Estimates, from a fitted model

Columns: ML-estimated static dielectric constant; ML-estimated bandgap [electron volts]
P2S1.5Se1.5 8.2 2.6
Sc0.9V0.1N0.81O0.16 24.2 1.3
Ta2S5 (space group Pmmm) 21.0 1.0
P2CaO4 7.0 5.7
Al2FeS4 (space group Fd-3m) 12.1 2.0
Nb0.43AgP0.57O3 (space group No. 57) 21.6 3.0
H14Al4O13 7.5 7.9
Cs2WO4 6.6 5.4
Ca2MgMoO6 19.7 2.7
Ba2ZnSi2S7 (space group No. 113) 8.6 4.1
Zr0.88PbTi0.12O3 109 3.7
ErSrAsO 19.0 1.8
AgFeMoWO8 14.4 2.1
Nb2CdO6 25.4 3.7
La3Mg2As3O14 12.6 5.2
Gd0.6La0.4ScO3 26.7 5.8
KNdMo2O8 10.6 3.9
Ba5Sb4O15 (space group No. 164) 17.6 3.8
ErZrTaO6 24.4 4.5
Dy3ONSe2 (space group C2/m) 16.7 2.3
YbTiVO6 (space group Pbcn) 22.2 3.3
BaZr(CO3)3 (space group No. 188) 7.9 5.4
Eu2MgSnO6 16.7 2.9
Sc0.09Al0.91N (space group No. 186) 11.0 5.6
Ba3Sr2Nb4O15 57 3.8
Sr2Ba3ZnTa4O16 29.2 4.2
CuGe(OH)6 6.9 3.6
Hf0.3Zr0.7S2 30.2 1.7
TaRuAlO6 22.7 1.5
YbSc(FeO3)2 25.3 1.9
Na2SrTi0.4V1.6CoO8 10.7 1.8
Al4CaO11SSr 7.5 6.8